Surrogate-model predictions

Compound  Symmetry  System  Functional  Remark  Result
ferroelectric orthorhombic HfO2  -  nearest-neighbor pair of a Li_Hf substitution and As at a Hf site  ML-HSE06  -  binding energy with pair and constituents neutral 3.36 eV
2H-MoS2  P63/mmc  Re_Mo substitutional defect adjacent to Nb on the Mo sublattice  ML-HSE06  shallow levels aren't counted  charge transition level (0/-1) below the conduction band minimum 0.02 eV
orthorhombic Si2N2O  -  Na_Si-Cl_i complex  ML-predicted HSE06  -  energy released by the reaction Na_Si(0) + Cl_i(+1) → Na_Si–Cl_i(+1) 1.94 eV
HfZrO4  Pc  Ge-on-Hf substitution directly beside Ca at a site normally held by Hf, an ordered alloy  ML-predicted HSE06  -  binding energy at E_F = mid-gap 0.31 eV
4H-SiC  -  Na_C-Ti_Si complex  estimated HSE06  -  binding energy (positive if they attract) (Na_C(-2) + Ti_Si(0) → Na_C–Ti_Si(-2)) 1.05 eV
monoclinic Ga2O3  -  K on Ga's site next to Si on Ga's site  ML-estimated HSE06  -  defect-pair binding energy for K_Ga(+1) + Si_Ga(+1) → K_Ga–Si_Ga(+2) 0.3 eV
wurtzite AlN  -  Sc_Al substitution next to a Ni_i interstitial  ML-HSE06  shallow levels aren't counted  ε(+1/0) above the valence band maximum 2.54 eV
cubic BN  -  Ge interstitial, q = +2  estimated r2SCAN  -  kinetic barrier to long-range diffusion 2.64 eV